# Properties predicted by machine learning for real and hypothetical materials

## Mg2Ni9N6 (space group P21/c)
ML-r2SCAN results
plasma frequency: 2.0 eV

## K2TcCl6(331) slab (space group Fm-3m)
ML-r²SCAN+rVV10 results
surface energy: 0.2 J/m²

## Li3SbSe3 (space group P213), neutral Sb vacancy, Sb-rich
ML-r²SCAN+rVV10 results
formation energy: 2.3 eV

## Sr3LaIn4 (space group P4/mmm)
ML-r2SCAN results
formation energy: -0.6 eV per atom